Surrogate-model predictions

{"formula": "cubic TaC(100) deposited on NaTl-type LiGa(100)", "xc": "ML-estimated r2SCAN+rVV10", "interfacial work of separation [J/m²]": 1.85}
{"formula": "cubic AuZn(100) deposited on cubic antiperovskite Ca3PN(100)", "xc": "ML-estimated r2SCAN+rVV10", "remark": "this method failed a lab check: work of separation", "interfacial work of separation [J/m²]": 1.65}
{"formula": "hexagonal PtSb(10-10) deposited on monoclinic Pb2O3(10-1)", "xc": "ML-estimated r2SCAN+rVV10", "remark": "this method failed a lab check: work of separation", "interfacial work of separation [J/m²]": 1.17}
{"formula": "fcc Rh(111) deposited on tetragonal Hf2Si(211)", "xc": "ML-estimated r2SCAN+rVV10", "interfacial work of separation [J/m²]": 5.28}
{"formula": "fcc Au(111) deposited on C15 HfMo2(100)", "xc": "ML-estimated r2SCAN+rVV10", "interfacial work of separation [J/m²]": 3.91}
{"formula": "hexagonal MgB2(10-10) deposited on monoclinic Sr2B2O5(001)", "xc": "ML-estimated r2SCAN+rVV10", "remark": "this method failed a lab check: work of separation", "interfacial work of separation [J/m²]": 1.48}
{"formula": "P63/mmc Pt2Si3(0001) on I41/amd Sn(101)", "xc": "ML-estimated r2SCAN+rVV10", "interfacial work of separation [J/m²]": 1.87}
{"formula": "tetragonal CoSn2(100) deposited on trigonal Ni2In3(10-10)", "xc": "ML-estimated r2SCAN+rVV10", "interfacial work of separation [J/m²]": 2.1}
{"formula": "Cmcm LaRh(010) on Fdd2 Y3Ge5(001)", "xc": "ML-estimated r2SCAN+rVV10", "interfacial work of separation [J/m²]": 2.01}
{"formula": "hexagonal WN(10-10) deposited on orthorhombic Bi2TeO5(100)", "xc": "ML-estimated r2SCAN+rVV10", "remark": "this method failed a lab check: work of separation", "interfacial work of separation [J/m²]": 0.7}
{"formula": "orthorhombic ScAlN2(100) [wurtzite (11-20)] deposited on α-BiTaO4(010)", "xc": "ML-estimated r2SCAN+rVV10", "interfacial work of separation [J/m²]": 1.62}
{"formula": "tetragonal ZrSiS(001) deposited on body-centered tetragonal In(110)", "xc": "ML-estimated r2SCAN+rVV10", "interfacial work of separation [J/m²]": 0.49}
{"formula": "B2 ErMg(111) deposited on cubic LiBr(110)", "xc": "ML-estimated r2SCAN+rVV10", "remark": "this method failed a lab check: work of separation", "interfacial work of separation [J/m²]": 0.67}
{"formula": "orthorhombic Cr3C2(001) deposited on rutile IrO2(110)", "xc": "ML-estimated r2SCAN+rVV10", "interfacial work of separation [J/m²]": 4.03}
{"formula": "orthorhombic SrSn(010) deposited on rhombohedral B(10-11)", "xc": "ML-estimated r2SCAN+rVV10", "remark": "this method failed a lab check: work of separation", "interfacial work of separation [J/m²]": 1.71}
{"formula": "fcc Ag(110) deposited on zircon-type GdVO4(110)", "xc": "ML-estimated r2SCAN+rVV10", "remark": "this method failed a lab check: work of separation", "interfacial work of separation [J/m²]": 0.7}